ML-r2SCAN predicts that CaScTe in P-6m2 has an absorption of a small sphere in water (400 to 700 nm) of 18.3 μm²/μm³.